Crystal & Theory & Result \\
\hline
ferroelectric orthorhombic ZrO2(110)/orthorhombic SrCO3(100) heterojunction, coincidence cell 2 & ML-r2SCAN+rVV10 with HSE06 band edges & Ev(ZrO2) - Ev(SrCO3) 0.30 eV \\
tetragonal Cu2HgGeS4(110)/orthorhombic Bi2SiO5(100) heterojunction, coincidence cell 2 & ML-r2SCAN+rVV10 with HSE06 band edges & Ev(Cu2HgGeS4) - Ev(Bi2SiO5) 2.19 eV \\
Cmcm CaPtO3(001) on C2/c BiVO4(010) & ML-r2SCAN+rVV10 with HSE06 band edges & Ev(CaPtO3) - Ev(BiVO4) 0.81 eV \\
hexagonal YCuO2(11-22)/hexagonal MoSe2(0001) heterojunction & ML-r2SCAN+rVV10 with HSE06 band edges & Ev(YCuO2) - Ev(MoSe2) 0.03 eV \\